LaCuO2(01-12) (R-3m)/CaMg2Sb2(10-11) (P-3m1), coincidence cell 2 | ML-r²SCAN+rVV10 with HSE06 band edges | conduction offset (film less substrate): 0.21 eV